These calculated values have been blurred a little, so none is exact.

At the approximate DFT-HSE06 level, the binding energy (positive if they attract) (between neutral defects) for the bismuth–arsenic complex (BiGe–AsGe) in Ge is -0.27 eV.
Evaluating the binding energy (positive if they attract) (between neutral defects) for Sc on Si's site next to Si on C's site in 4H-SiC (P63mc) with approximate DFT-HSE06 gives 1.35 eV.
Question: For the magnesium–lanthanum complex (MgHf–LaZr) in HfZrO4 (Pc, an ordered alloy) (remark: the host may rearrange around La_Zr–Mg_Hf(0); the host may rearrange around Mg_Hf(0)), what is the binding energy (positive if they attract) (between neutral defects) in approximate DFT-HSE06? Answer: about 1.85 eV.
For the hydrogen–sodium complex (H_{i}–Na_{Zn}) in zinc-blende ZnS (F-43m), the binding energy (positive if they attract) (between neutral defects) expected from approximate DFT-HSE06 is 3.35 eV.
We report the approximate DFT-HSE06 binding energy (positive if they attract) (between neutral defects) for the zinc–platinum complex (ZnSi–PtSi) in Si as about 1.7 eV.
Method: approximate DFT-HSE06; property: binding energy (positive if they attract) (between neutral defects); structure: N on O's site next to N on O's site in monoclinic ZrO2 (P21/c); value: 1.70 eV.
For reference, the approximate DFT-HSE06 binding energy (positive if they attract) (between neutral defects) for the hafnium–aluminum complex (HfLa–AlLa) in hexagonal La2O3 (remark: a level of Hf_La(0) may be missing) is 0.7 eV.
For the phosphorus–boron complex (PSi–BSi) in low quartz (SiO2), we find the approximate DFT-HSE06 binding energy (positive if they attract) (between neutral defects) to be about 6.2 eV.
The approximate DFT-HSE06 prediction for the binding energy (positive if they attract) (between neutral defects) of the gallium–magnesium complex (Ga_{i}–Mg_{Ga}) in beta-Ga2O3 is 4.40 eV.
The approximate DFT-HSE06 binding energy (positive if they attract) (between neutral defects) for Ga on Si's site next to O on C's site in 4H-SiC (P63mc) is about 3.04 eV.
For C on Si's site next to Zr on Si's site in α-quartz SiO2 (P3221), the binding energy (positive if they attract) (between neutral defects) expected from approximate DFT-HSE06 is 0.27 eV.
The entry for the vacancy–chlorine complex (VC–ClC) in 4H-SiC (P63mc) (remark: Cl_C–v_C(0) has rearranged away from the named sites) records the approximate DFT-HSE06 binding energy (positive if they attract) (between neutral defects) as 3.10 eV.
